Estimates for ideal, clean interfaces

| crystal | functional | remark | work of separation W_sep [J m⁻²] |
|---|---|---|---|
| K₂PdCl₆(110) [Fm3̄m] on top of InSb(110) [F4̄3m] | surrogate r²SCAN+rVV10 | - | 0.69 |
| NiCl₂(0001) [R3̄m] on top of LuVO₄(100) [I4₁/amd] | surrogate r²SCAN+rVV10 | - | 0.31 |
| In(101) [I4/mmm] on top of TiGa₃(001) [I4/mmm] | surrogate r²SCAN+rVV10 | - | 1.92 |
| YSi₂(101) [I4₁/amd] on top of Ti₃B₄(001) [Immm] | surrogate r²SCAN+rVV10 | - | 3 |
| Ti₃AlN(100) [Pm3̄m] on top of VB₂(101̄2) [P6/mmm] | surrogate r²SCAN+rVV10 | - | 4.48 |
| AlN(112̄0) [P6₃mc] on top of Nb₂O₅(100) [C2/c] | surrogate r²SCAN+rVV10 | - | 2.5 |
| ErMg(100) [Pm3̄m] on top of Tm₂O₂S(0001) [P3̄m1] | surrogate r²SCAN+rVV10 | this method failed a lab check: work of separation | 2.39 |
| I4/mmm TiGa3(112) on P-31m Li2ZrF6(10-10) | surrogate r²SCAN+rVV10 | this method failed a lab check: work of separation | 0.28 |
| CaS(100) [Fm3̄m] on top of NaErS₂(0001) [R3̄m] | surrogate r²SCAN+rVV10 | - | 0.34 |
| HfMo₂(100) [Fd3̄m] on top of K(111) [Im3̄m] | surrogate r²SCAN+rVV10 | - | 1.2 |
| Tb(0001) [P6₃/mmc] on top of TmIn₃(100) [Pm3̄m] | surrogate r²SCAN+rVV10 | - | 2.53 |
| I-42d ZnSnAs2(110) on P63/mmc InSe(0001) | surrogate r²SCAN+rVV10 | - | 0.19 |